According to ML-r2SCAN+rVV10 with HSE06 band edges, the interface between Cu(001) and Na2O(110) has an electron barrier of 0.82 eV.

At the ML-r²SCAN level, a pair of Al_Si and Si_Al antisite defects in AlCu2Si (P4/mmm, #123) (charge: 0) shows an energy to exchange two nearby atoms of -0.06 eV.

According to an ML model of a dielectric-dependent hybrid + spin-orbit coupling, the CdHfO3/AgTaO3 heterojunction (substrate: NdScO3(001)) (remark: this method failed a lab check) has an electron barrier from the first layer into the second of -0.73 eV.

According to ML-r²SCAN, BaCaNi4Si2 (P-6m2) has an energy of formation of -0.47 eV/atom.

At the ML-HSE06 + spin-orbit coupling level, Ge0.96875Sn0.03125/MgS0.5Se0.5 on GaAs(001) (remark: this method failed a lab check) shows a hole barrier from the first layer into the second of 2.43 eV.

At the ML-RPBE level, Rh2BiCd2V3O14(011) surface (Imma, #74) shows an adsorption energy of Cl by RPBE of -0.39 eV.

According to ML-HSE, SrF2 (P6_3/mmc, #194) has an electronic permittivity of 2.24.

According to ML-r²SCAN, Ti15CrPb16O48 (I4/mmm, #139) has a hole mass of 6.3 m_e.

At the ML-r²SCAN level, amorphous SiO2/HfO2 with an oxide layer of 75% Al and 25% Tl (remark: a learned potential made the glass; this method failed a lab check; the HfO2 is largely crystalline) shows a threshold shift of -0.313 V.

According to ML-r²SCAN, NaSr3O3F (I-43m) has a bulk modulus of 72 GPa.

At the ML-r²SCAN level, Vac_B⁰ in B5Nb5O17 (Pnnm, #58) (B-rich) shows a defect formation energy of 2.05 eV.

At the ML-r²SCAN level, Li3OCl (Pm-3m, #221) shows a static permittivity of 11.7.

According to ML-r²SCAN, IrSc on an amorphous Al2O3 substrate, with 7 interfacial O atoms per nm² (remark: a learned potential made the glass; this method failed a lab check) has an effective work function of 4.19 eV.

According to ML-r²SCAN, ZnPtZr(100) surface (Pnma, #62) has a work function of 3.46 eV.

At the ML-r2SCAN+rVV10, averaged at 300 K level, Ca2SnO2S2 (I4/mmm) shows a mean hole mass of 0.94 mₑ.

According to ML-r²SCAN, Ru2Fe4Ga6Al2BeO21 (R-3, #148) has a mean electron mass of 16.0 m_e.

According to ML-r²SCAN, NaRbTeF6 (P312, #149) has an electronic permittivity by r2SCAN of 2.06.

According to ML-r²SCAN, Bi4Pt4CaBa2(010) surface (Cm, #8) has a surface energy of 0.64 J/m2.

According to ML-r2SCAN+rVV10 with HSE06 band edges, cubic Na2O(110) with a tetragonal BiOI(001) overlayer has a valence offset (film less substrate) of -1.58 eV.

According to ML-r²SCAN, Rh3Fe on amorphous HfO2 with 4.5 O/nm² between them (remark: a learned potential made the glass) has a unrelaxed work of separation of 2.20 J/m².

At the ML-r²SCAN level, AuSbS (Pnma, #62) shows a predicted band gap of 0.04 eV.

At the ML-r2SCAN+rVV10 level, a TiN(100) contact to single-layer α-In2Se3 (tetrahedral In down) shows a unrelaxed work of separation of 0.57 J/m².

According to ML-r²SCAN, Si0.52Al0.34B0.14O0.511N0.833 glass (remark: a learned potential made the glass) has a static dielectric constant of 7.9.

At the ML model of the study of a defect (r2SCAN+rVV10, against HSE06's band edges, with one trapped carrier's self-interaction removed) level, Li_Cd in Zn2Cd2TeSe3 (C2, #5) (remark: further charges may be stable) shows a defect's formation energy in mid-gap, under the growth that favours it of 0.23 eV.